These calculated values have been blurred a little, so none is exact

{"compound": "monoclinic HfO2", "space_group": "P2_1/c", "system": "migration of the S_O–V_O pair, q=+2", "method": "approximate r²SCAN", "barrier to migration along the (1 0 0) plane [eV]": 2.69}
{"compound": "zinc-blende ZnS", "space_group": "F-43m", "system": "arsenic interstitial migration, q=+1", "method": "approximate r²SCAN", "3D migration barrier [eV]": 1.2}